# A fitted model's guesses for materials that may not exist (not calculations)

[ML-r2SCAN+rVV10] Cs₈TePbSe₆ in P2/c, #13 (remark: without LO-TO splitting): highest phonon wavenumber at q = 0 (without LO–TO splitting) = 210 cm⁻¹